1. Ag2CdGeTe2Be2 (space group C2): ML-r2SCAN+rVV10 single-crystal elastic constant C44 26 GPa
2. La6AgSe5 (space group C2/m): ML-r2SCAN+rVV10 rms Fermi velocity ⟨v_F²⟩^(1/2) 3.1 ×10⁵ m/s